- HfSnS3 in Cmc2_1, No. 36: ML-r²SCAN+rVV10 G-modulus 20.8 GPa
- Tl6UO12 in R-3: ML-DFT (r2SCAN) hole effective mass m_h* 2.70 mₑ